These calculated values have been blurred a little, so none is exact.

Using approximate r2SCAN (VASP, relaxed), we find that the shift of the electron barrier for a-Ti₀.₅₀(Si,Ge)0.50/Si₀.₅Ge₀.₅ interface model 4 with P_Ge in plane 3 (site 3, first shell of 1 Ge and 3 Si) is -0.29 eV.
Approximate r2SCAN (VASP, relaxed) | the amorphous Ti₀.₅₀(Si,Ge)0.50 contact to Si₀.₅Ge₀.₅ with Ge replaced by C at film site 5 (neighbouring atoms 4 Ti, 1 Ge and 1 Si, sample 5) | shift of the electron barrier | 0.0 eV
Estimated shift of the electron barrier for the amorphous Ti₀.₃₃(Si,Ge)0.67 contact to Si₀.₅Ge₀.₅ with Ge replaced by As at film site 5 (neighbouring atoms 3 Ti, 2 Ge and 1 Si, sample 4) (approximate HSE06 + SOC): about 0.02 eV.
In the case of the P-for-Si substitution at plane 2, site 1 (4-fold coordinated by Si) in a-Ti₀.₅₀Si₀.₅₀-on-Si contact sample 14, the shift of the electron barrier from approximate r2SCAN (VASP, relaxed) is about -0.10 eV.
Approximate HSE06 (VASP, unrelaxed, k points: 2) shift of the electron barrier for the P-for-Si substitution at plane 2, site 2 (4-fold coordinated by Si) in a-Ni₀.₅₀Si₀.₅₀-on-Si contact sample 2: -0.59 eV.
Next is the amorphous Ti₀.₅₀(Si,Ge)0.50 contact to Si₀.₅Ge₀.₅ with Ge replaced by Ga at film site 3 (neighbouring atoms 4 Ti, 2 Ge and 1 Si, sample 4), where approximate r2SCAN (Ansatz, unrelaxed) puts the shift of the electron barrier at 0.08 eV.
For B for Si in plane 3 (site 1, with 4 Si as neighbours) at a contact of amorphous Ti0.50Si0.50 on Si, sample 26, the approximate r2SCAN (VASP, relaxed, k points: 4) shift of the electron barrier is 0.40 eV.
With the approximate r2SCAN (Ansatz, on VASP's structure, k points: 4) functional, the shift of the electron barrier for a substitutional boron impurity at the amorphous-Ti₀.₅₀Si₀.₅₀-on-Si contact (sample 7, atomic plane 1, Si site 3, first shell of 4 Ti and 2 Si) works out to about 0.12 eV.
The shift of the electron barrier obtained with approximate HSE06 + SOC for B for Si in plane 4 (site 2, with 4 Si as neighbours) at a contact of amorphous Ti0.50Si0.50 on Si, sample 26 is about 0.68 eV.
